Estimated by a model fitted to DFT

HfMo2 (110) deposited on CdTe (110) by ML-predicted r2SCAN+rVV10 (remark: this method failed a lab check: work of separation) -> W_sep 2.19 J m⁻²